Estimated by a model fitted to DFT

Calculations on a film of Pm-3m LaCd(111) on Pm-3m LaZn(111) with ML-predicted r²SCAN+rVV10 yield a work of separation of 2.2 J m⁻².
With ML-predicted r²SCAN+rVV10, we obtain for a film of Fm-3m LuS(100) on Pm-3m TiTc(110) a work of separation of 2.3 J m⁻².
Calculations on a film of Fm-3m DyH2(111) on Fd-3m C(110) with ML-predicted r²SCAN+rVV10 (remark: this method failed a lab check: work of separation) yield a work of separation of 3.3 J m⁻².
Calculations on a film of P63/mmc Ru(10-11) on Cmc21 MoP2(010) with ML-predicted r²SCAN+rVV10 yield a work of separation of 3.7 J m⁻².
With ML-predicted r²SCAN+rVV10, we obtain for Fm-3m YB12(100) on P63/mmc Sr(0001) a work of separation of 2.3 J m⁻².
With ML-predicted r²SCAN+rVV10, we obtain for a film of P4/mmm FePt(100) on P-3m1 TiSe2(0001) a work of separation of 1.5 J m⁻².
Calculations on a film of P4/mmm MnPt(110) on Pnma IrSi(010) with ML-predicted r²SCAN+rVV10 yield a work of separation of 3.6 J m⁻².
With ML-predicted r²SCAN+rVV10, we obtain for a film of P63/mcm Y5Ge3(0001) on I4/mmm In(101) a work of separation of 2.1 J m⁻².
With ML-predicted r²SCAN+rVV10, we obtain for P21/c MoO2(100) on Pnnm CrB4(100) a work of separation of 2.6 J m⁻².
With ML-predicted r²SCAN+rVV10, we obtain for a film of Cmcm CaTi2O4(001) on I4/mmm NbGa3(101) a work of separation of 1.5 J m⁻².
Calculations on a film of Pm-3m CoGa(110) on Pnma Pt3Ge2(100) with ML-predicted r²SCAN+rVV10 yield a work of separation of 3 J m⁻².
Calculations on a film of P63/mmc Ta2GaC(0001) on R-3m RbLaSe2(0001) with ML-predicted r²SCAN+rVV10 (remark: this method failed a lab check: work of separation) yield a work of separation of 0.5 J m⁻².
With ML-predicted r²SCAN+rVV10, we obtain for a film of Fm-3m NiSi2(111) on Pn-3m Cu2O(111) (remark: this method failed a lab check: work of separation) a work of separation of 2.1 J m⁻².